Task: estimate the ML-r2SCAN shifted to the HSE06 gap result for YLaH₂SeS [Pm].
Answer: long-wavelength birefringence 0.029